Surrogate-model predictions

| compound | theory | remark | result |
|---|---|---|---|
| titanium aluminide (101)/molybdenum mononitride (10−11) (δ-MoN type) | ML-estimated r²SCAN+rVV10 | this method has passed no lab check, and failed one on pairs that react | work of interfacial separation per unit area 3.92 J/m^2 |
| I4/m Zr5Te4(110) on Fm-3m Au(111) | ML-estimated r²SCAN+rVV10 | - | interface separation energy 1.51 J/m^2 |
| P63/mmc Sm(0001) on Fm-3m Ca(111) | ML-estimated r²SCAN+rVV10 | - | interface separation energy 1.31 J/m^2 |
| B2 SmRh(111) on hexagonal niobium disilicide (0001) | ML-estimated r²SCAN+rVV10 | - | interface separation energy 3.82 J/m^2 |
| P63/mmc Sr(10-10) on P6/mmm VB2(10-12) | ML-estimated r²SCAN+rVV10 | - | interface separation energy 2.35 J/m^2 |
| Fm-3m Al(111) on Fd-3m Si(111) | ML-estimated r²SCAN+rVV10 | this method failed a lab check: work of separation | interface separation energy 2.12 J/m^2 |
| Al(111) on YAlO3(010) (orthorhombic perovskite structure) | ML-estimated r²SCAN+rVV10 | this method failed a lab check: a work of adhesion's change between two substrates | work of interfacial separation per unit area 1.98 J/m^2 |
| Fm-3m Mg2Si(111) on P63/mmc WSe2(0001) | ML-estimated r²SCAN+rVV10 | - | interface separation energy 0.48 J/m^2 |
| cubic CoGa(110) on trigonal titanium diselenide (0001) | ML-estimated r²SCAN+rVV10 | - | interface separation energy 0.73 J/m^2 |
| rock-salt niobium nitride (100) on tetragonal CdZnTe2(112) [zincblende (110)] | ML-estimated r²SCAN+rVV10 | this method failed a lab check: work of separation | interface separation energy 0.79 J/m^2 |
| P-3m1 Ta2C(0001) on Fddd TiGe2(111) | ML-estimated r²SCAN+rVV10 | - | interface separation energy 3.81 J/m^2 |
| antifluorite sodium telluride (111) on tetragonal gold(I) iodide (001) | ML-estimated r²SCAN+rVV10 | - | interface separation energy 0.25 J/m^2 |
| antifluorite dirhodium phosphide (111) on cubic strontium telluride (100) | ML-estimated r²SCAN+rVV10 | this method failed a lab check: work of separation | interface separation energy 1.09 J/m^2 |
| orthorhombic La3TaO7(001) on tetragonal copper indium sulfide (110) | ML-estimated r²SCAN+rVV10 | - | interface separation energy 1.13 J/m^2 |
| tetragonal Sr2Nb5O9(001) on cubic perovskite rubidium calcium fluoride (100) | ML-estimated r²SCAN+rVV10 | this method failed a lab check: work of separation | interface separation energy 1.16 J/m^2 |
| P6/mmm AlB2(10-11) on Fm-3m ThGe(100) | ML-estimated r²SCAN+rVV10 | - | interface separation energy 2.27 J/m^2 |